# A fitted model's guesses for materials that may not exist

We ran ML-r2SCAN on rhenium in nickel at 900 K and found that its free energy of segregation to grain boundaries is -0.16 eV.